Estimates, from a fitted model

# ML-estimated fundamental band gap [eV]; ML-estimated melting point [kelvin]; ML-estimated volume per atom V₀ [Å³]
Ce3B(NO)3 is 2.67 2000 13.6
Cd0.81Be0.19Se is 2.12 1400 25
Cs2CdP6Se17S6 is 2.13 700 28
Ca0.61Sn0.39Se is 1.53 1400 27
Sn2Sb2O7 is 3.32 1300 13.8
In0.62Ga1.38HgSe4 is 1.83 1100 26
Ge0.4Ca0.6Se (Fm-3m, #225) is 1.65 1300 26
Ca2TiP4O10 is 3.31 1100 13.9